crystal & symmetry & functional & ρ(300 K) [μΩ cm] \\
\hline
Li4Th3Si4 & Immm & ML-PBEsol & 65 \\
ScMgHf2N & P4/mmm & ML-r²SCAN & 28 \\
NbAl2CdInPt & P-6m2 & ML-r²SCAN & 26 \\
skutterudite PrRu4As12 & - & ML-PBEsol + SOC & 183 \\